Machine-learning estimates, not calculations

When Pm-3m TbHg(100) on P63/mcm Y5Ge3(10-10) is calculated with surrogate r²SCAN+rVV10, the W$_{sep}$ is 2.4 J/m^2. When OsAl$_{2}$(001)/cubic copper(I) iodide (100) is calculated with surrogate r²SCAN+rVV10, the W$_{sep}$ is 1.2 J/m^2. We ran surrogate r²SCAN+rVV10 on BaHfN$_{2}$(001)/strontium hafnate (010) and found that its W$_{sep}$ is 2.8 J/m^2. We ran surrogate r²SCAN+rVV10 on niobium phosphide (001)/tantalum disilicide (0001) and found that its W$_{sep}$ is 4.8 J/m^2. When gold(111)/ditungsten boride (001) is calculated with surrogate r²SCAN+rVV10, the W$_{sep}$ is 3.9 J/m^2. We ran surrogate r²SCAN+rVV10 on antimony(0001)/barium ditelluride (100) (remark: this method failed a lab check: work of separation) and found that its W$_{sep}$ is 0.4 J/m^2. We ran surrogate r²SCAN+rVV10 on copper(001) bonded to aluminum fluoride (01$\bar{1}$2) (rhombohedral trifluoride type) (remark: this method failed a lab check: a work of adhesion's change between two substrates) and found that its W$_{sep}$ is 0.4 J/m^2. We ran surrogate r²SCAN+rVV10 on AgMg(110) bonded to Mo-terminated trimolybdenum silicide (110) (A15 type) (remark: this method has passed no lab check, and failed one on pairs that react) and found that its W$_{sep}$ is 2.7 J/m^2. We ran surrogate r²SCAN+rVV10 on Fd-3m MgCu2(111) on P-3m1 CaMg2As2(0001) (remark: this method failed a lab check: work of separation) and found that its W$_{sep}$ is 1.4 J/m^2. We ran surrogate r²SCAN+rVV10 on Pbam Ru5Si3(110) on Pm-3m ScPd3(110) and found that its W$_{sep}$ is 4.2 J/m^2. When Gd$_{2}$BiO$_{2}$(101)/Ru$_{7}$B$_{3}$(10$\bar{1}$0) is calculated with surrogate r²SCAN+rVV10, the W$_{sep}$ is 2.4 J/m^2. When molybdenum disilicide (110)/Cr$_{3}$C(010) is calculated with surrogate r²SCAN+rVV10, the W$_{sep}$ is 5.3 J/m^2. We ran surrogate r²SCAN+rVV10 on ruthenium(0001)/diiron boride (211) and found that its W$_{sep}$ is 4.8 J/m^2. When Na$_{3}$OCl(110)/sodium peroxide (10$\bar{1}$0) is calculated with surrogate r²SCAN+rVV10, the W$_{sep}$ is 1.2 J/m^2. When rhodium silicide (110)/thorium(IV) nitride (0001) is calculated with surrogate r²SCAN+rVV10 (remark: this method failed a lab check: work of separation), the W$_{sep}$ is 1.9 J/m^2. When iron platinum (001)/lanthanum monosulfide (100) is calculated with surrogate r²SCAN+rVV10, the W$_{sep}$ is 1.9 J/m^2. When rubidium selenide (110)/AlInP$_{2}$(100) [zincblende (110)] is calculated with surrogate r²SCAN+rVV10, the W$_{sep}$ is 0.8 J/m^2. We ran surrogate r²SCAN+rVV10 on iron rhodium (100)/MnPd(110) and found that its W$_{sep}$ is 3.4 J/m^2. When aluminum diboride (10$\bar{1}$1)/cubic carbon(110) is calculated with surrogate r²SCAN+rVV10 (remark: this method failed a lab check: work of separation), the W$_{sep}$ is 4 J/m^2. When Pm-3m MgAg(100) on Pmmn Ag3Sn(001) is calculated with surrogate r²SCAN+rVV10, the W$_{sep}$ is 1.7 J/m^2. We ran surrogate r²SCAN+rVV10 on yttrium monosilicide (010)/ditellurium pentoxide (001) (remark: this method failed a lab check: work of separation) and found that its W$_{sep}$ is 2.6 J/m^2. When dititanium nitride (210)/Co$_{2}$Al$_{9}$(101) is calculated with surrogate r²SCAN+rVV10, the W$_{sep}$ is 3.8 J/m^2. We ran surrogate r²SCAN+rVV10 on rubidium chloride (100)/lead tetrafluoride (001) and found that its W$_{sep}$ is 0.3 J/m^2. We ran surrogate r²SCAN+rVV10 on PdHg(101)/barium chloride (001) (remark: this method failed a lab check: work of separation) and found that its W$_{sep}$ is 0.4 J/m^2.